{"formula": "a-Al0.6Sc0.4O1.5/ML WS2 gate stack", "xc": "ML-r2SCAN with hybrid band edges", "remark": "a learned potential made the glass; this method failed a lab check", "electron barrier [eV]": 2.17}
{"formula": "tetragonal Sr2Pt4Si2AsP", "sg": "No. 119", "xc": "ML-r²SCAN", "bulk modulus [GPa]": 121}
{"formula": "monoclinic Pb3Pa2S8", "sg": "No. 12", "case": "neutral Pb vacancy (V_{Pb}), Pb-rich", "xc": "ML-r2SCAN+rVV10", "defect formation energy [eV]": 2.60}
{"formula": "amorphous W0.58B0.34N0.08", "xc": "ML-r²SCAN", "remark": "a learned potential made the glass", "density [g/cm³]": 15.51}
{"formula": "tetragonal SrFe4Al8", "sg": "No. 131", "case": "one iron and one aluminum atom with their lattice sites swapped, charge: 0", "xc": "ML-r²SCAN", "energy to exchange two nearby atoms [eV]": 1.02}
{"formula": "KNbO3/BaSnO3 heterostructure, pseudomorphic on BiScO3(001)", "xc": "an ML model of a dielectric-dependent hybrid + SOC", "remark": "this method failed a lab check", "electron barrier from the first layer into the second [eV]": 0.05}
{"formula": "MgRu2B4", "sg": "Immm", "xc": "ML-r2SCAN, quasi-harmonic to first order", "mean linear thermal expansion at 300 K by r2SCAN [10⁻⁶/K]": 6.6}
{"formula": "amorphous Ba0.43Ta0.17S0.4", "xc": "ML-r2SCAN+rVV10", "remark": "a learned potential made the glass", "density [g/cm³]": 5.56}
{"formula": "monoclinic MgAl3SnN5", "sg": "No. 4", "xc": "ML-r²SCAN", "shear modulus [GPa]": 101}
{"formula": "orthorhombic Ho2PtRe2Ga3", "sg": "No. 63", "xc": "ML-r²SCAN", "bulk modulus [GPa]": 147}
{"formula": "(113) tetragonal TaMn3Pt12 surface", "sg": "No. 123", "xc": "ML-r²SCAN", "surface energy [J/m2]": 2.01}
{"formula": "amorphous Si84Mg16 oxide", "xc": "an ML model of a learned potential", "density [g/cm³]": 2.27}
{"formula": "CuAu (101) in contact with thortveitite-structured Sc2Si2O7 (110)", "xc": "ML-r2SCAN+rVV10", "remark": "this method failed a lab check", "work of separation [J/m²]": 0.67}
{"formula": "trigonal BaZnMnF6", "sg": "No. 149", "xc": "ML-r2SCAN+U", "shear modulus [GPa]": 18.9}
{"formula": "LaCo2Mo4Rh11Au", "sg": "P21/c", "xc": "ML-r²SCAN", "predicted band gap [eV]": 0.00}
{"formula": "orthorhombic Ba2SnO4", "sg": "No. 55", "xc": "ML-r²SCAN", "remark": "without LO-TO splitting", "top optical phonon [cm-1]": 565}
{"formula": "cubic ordered Hg0.25Cd0.75S", "sg": "No. 215", "case": "H interstitial defect (H_{i})", "xc": "an ML model of the study of a defect (r2SCAN+rVV10, against HSE06's band edges)", "remark": "further charges may be stable", "defect's formation energy in mid-gap, under the growth that favours it [eV]": 0.90}
{"formula": "ZrMo2 on an AlGaAs2 (001) substrate", "xc": "ML-r²SCAN", "interface energy [J/m²]": 0.21}
{"formula": "tetragonal FeIr4Zn2Sn", "sg": "No. 123", "xc": "ML-r²SCAN", "energy of formation [eV/atom]": -0.23}
{"formula": "D019 Ti3Al (10-10)/rhombohedral RbHoS2 (0001)", "xc": "ML-r2SCAN+rVV10 with HSE06 band edges", "remark": "this method failed a lab check; 4f levels left out", "electron barrier [eV]": 2.92}
{"formula": "monolayer MoTe2 on ZrSiS", "xc": "ML-r2SCAN+rVV10 with HSE06 band edges", "remark": "this method failed a lab check", "electron barrier [eV]": 1.06}
{"formula": "orthorhombic Sr18NiHf6Ge2O36", "sg": "No. 69", "xc": "ML-r²SCAN", "bulk modulus [GPa]": 130}
{"formula": "hexagonal Ru (0001)/tetragonal ZnCN2 (100)", "xc": "ML-r2SCAN+rVV10 with HSE06 band edges", "remark": "this method failed a lab check", "electron barrier [eV]": 2.35}
{"formula": "GaAsSb (31.25% Sb)/InAlAs (6.25% In) heterostructure, pseudomorphic on ZnSe(110)", "xc": "ML-HSE06 + SOC", "remark": "this method failed a lab check", "hole barrier from the first layer into the second [eV]": 0.99}